Properties predicted by machine learning for possibly hypothetical materials (not calculations)

We ran ML-DFT (r2SCAN) on a neutral P vacancy (VP) in AgSrP [P-62m] (P-rich regime) and found that its formation energy is 2.44 eV.
We ran ML-DFT (r2SCAN) on a neutral O vacancy (VO) in RhCuY5CaO8 [Imma] (O-rich regime) and found that its formation energy is 5.62 eV.
When a neutral Si vacancy (VSi) in Sr4SiN4 [P-43n] (Si-rich regime) is calculated with ML-r2SCAN+rVV10, the formation energy is 7.15 eV.
When a neutral Ba vacancy (VBa) in Rh2BaSb2 [I4/mmm] (Ba-rich regime) is calculated with ML-DFT (r2SCAN), the formation energy is 3.14 eV.